Surrogate-model predictions for real and hypothetical materials (not calculations):

Ba6BiAl(BO3)6 (R-3) was studied in ML-r2SCAN, where its optical permittivity ε$_{opt}$ equals 3.35.
Within ML-HSE06, Y$_2$NiTiO$_6$ (P312) is found to have an optical permittivity ε$_{opt}$ of 4.36.
Within ML-r2SCAN, CaMn$_2$P$_2$ (I4/mmm) is found to have an optical permittivity ε$_{opt}$ of 13.5.
Within ML-HSE06, GaV$_3$O$_9$ (P4$_1$) is found to have an optical permittivity ε$_{opt}$ of 3.53.
Na$_3$Nb(O$_2$)$_4$ (I$\bar{4}$2m) was studied in ML-r2SCAN, where its optical permittivity ε$_{opt}$ equals 2.84.
Ca$_4$Y$_7$InO$_{16}$ (Pnma) was studied in ML-r2SCAN, where its optical permittivity ε$_{opt}$ equals 3.78.
Within ML-HSE06, on the structure from r2SCAN+rVV10, Zn$_2$Sn$_2$As$_3$P (Fmm2) is found to have an ion-clamped dielectric constant from the HSE06 hybrid functional of 11.8.
PdSiS$_3$ (R$\bar{3}$) was studied in ML-r2SCAN and r2SCAN+rVV10, where its optical permittivity ε$_{opt}$ equals 7.70.
CaAs$_2$O$_4$ (C2) was studied in ML-r2SCAN and r2SCAN+rVV10, where its optical permittivity ε$_{opt}$ equals 3.32.
BiZn2FeO6 (R3) was studied in ML-HSE06, on the structure from r2SCAN+U, where its ion-clamped dielectric constant from the HSE06 hybrid functional equals 5.45.
MgCd$_2$Si$_3$Sb$_6$ (Cm) was studied in ML-r2SCANh, where its optical permittivity ε$_{opt}$ equals 12.4.
Fe2Se3S (Pm) was studied in ML-r2SCAN, where its optical permittivity ε$_{opt}$ equals 17.7.